The numbers that follow are not calculations or measurements: all are machine-learned estimates of what the specified method would give. Some random noise has been added.

At the ML-HSE06 level, the pair binding energy (neutral charge states, negative if unbound) for one Sr atom in place of a host Ge atom adjacent to Ta at an interstitial site in SiGe (F-43m) is about 2.7 eV.
The predicted interstitial detachment energy (cost of moving the added interstitial far from the cluster, all species neutral) for one Pt atom in an interstitial position held at a dopant-vacancy complex of composition BV in silicon, using ML-HSE06, is 4.9 eV.
The ML-HSE06 data give the binding energy (separated minus paired, all defects neutral) for the nearest-neighbour configuration of one Ni atom in an interstitial position and an extra H atom between lattice sites in Si (Fd-3m) as 1.1 eV.
ML-HSE06 neutral-pair binding energy (positive when the pair is more stable than its separate neutral parts) for the Zn interstitial as a nearest neighbour of one Bi atom in place of a host Ge atom in germanium: about 0.49 eV.
Here the interstitial-to-cluster binding energy for Ge (Fd-3m) containing Pt at an interstitial site attached to a dopant-vacancy complex of composition S3V (remark: all defects neutral) is given by ML-HSE06 as 1.8 eV.
We consider SiGe (F-43m) with a single Hf interstitial sitting right next to Hf at an interstitial site, for which the ML-HSE06 neutral-state binding energy is about 1.45 eV.
Checked the ML-HSE06 pair binding energy (energy of the isolated neutral defects minus that of the neutral pair) for Cr at an interstitial site immediately neighbouring Ti on the Ge sublattice in Ge and got 1.7 eV.
If ML-HSE06 is used for a pair of adjacent defects in SiGe, ordered as zinc blende (the real alloy is random) comprising La at a site normally held by Ge and B on the Ge sublattice (remark: all defects neutral), the resulting pair binding energy is 0.7 eV.
For a vacancy decorated with one Si on adjacent substitutional sites in germanium with one C atom in an interstitial position attached (remark: all defects neutral), we find the ML-HSE06 binding energy of the added interstitial to be 5.09 eV.
The ML-HSE06 prediction for the neutral-pair binding energy (positive when the pair is more stable than its separate neutral parts) of a complex of the Nb-on-Si substitution and one H atom in an interstitial position at nearest-neighbour separation in SiGe, ordered as zinc blende (the real alloy is random) is 1.9 eV.
We consider the 1NN complex of the Cr_Si substitutional defect with the Pt_Si substitutional defect in SiGe, ordered as zinc blende (the real alloy is random), for which the ML-HSE06 pair dissociation energy (energy needed to split the neutral pair into isolated neutral defects) is 0.71 eV.
